Learned estimates of DFT results (not first-principles results)

Within ML-r2SCAN+U, Th2Mg7O11 in P4/nmm is found to have a C66 of 98.9 GPa.